Surrogate-model predictions

wurtzite GaN in P63mc, Ag on Ga's site next to interstitial Ga / estimated HSE / binding energy Eb for neutral pair from neutral constituents (positive means attraction) 6 eV
corundum (alumina), vacancy–Te defect pair (VO–TeO) / ML-predicted HSE / binding energy Eb for Te_O× + V_O′ ⇌ (Te_O–V_O)′ (positive means attraction) 1.68 eV
m-zirconia, Mo–Cd defect pair (MoZr–CdZr) / surrogate HSE / binding energy Eb for Cd_Zr′′ + Mo_Zr′ ⇌ (Cd_Zr–Mo_Zr)′′′ (positive means attraction) -0.22 eV
cubic yttrium oxide, F–P defect pair (F_i–P_O) / ML-estimated HSE (remark: shallow levels aren't counted) / trap level Et − Ev (+2/+1) 2.61 eV
HfO2 in Pca21, N migration by the vacancy mechanism, polar orthorhombic, on O's site, paired with a vacancy of O, charge -1 / estimated r²SCAN / migration barrier 2.82 eV
zinc-blende GaP in F-43m, interstitial Be next to interstitial Na / ML-HSE / binding energy Eb for Be_i× + Na_i• ⇌ (Be_i–Na_i)• (positive means attraction) 0.33 eV
2H-molybdenum disulfide in No. 194, vacancy–Nb defect pair (VMo–NbMo) / ML-HSE (remark: shallow levels aren't counted) / trap level Et − Ev (-1/-2) 0.65 eV
c-indium oxide, Cl–Li defect pair (Cl_i–Li_In) / ML-estimated HSE (remark: shallow levels aren't counted) / trap level Et − Ev (0/-1) 1.01 eV
AlN (aluminum nitride), Ni–N defect pair (Ni_i–N_Al) / surrogate HSE / binding energy Eb for N_Al′′′′ + Ni_i× ⇌ (N_Al–Ni_i)′′′′ (positive means attraction) 2.88 eV
orthorhombic yttrium fluoride, Co_i migration, +3 charge state / estimated HSE / migration barrier 2.08 eV
cubic Sc2O3 in Ia-3, Si on Sc's site next to Y on Sc's site / estimated HSE / binding energy Eb for Si_Sc• + Y_Sc• ⇌ (Si_Sc–Y_Sc)•• (positive means attraction) 0.31 eV
HfZrO4 in Pc, La on Zr's site next to Te on O's site, an ordered alloy / ML-estimated HSE / binding energy Eb for La_Zr• + Te_O•••••• ⇌ (La_Zr–Te_O)••••••• (positive means attraction) 1.59 eV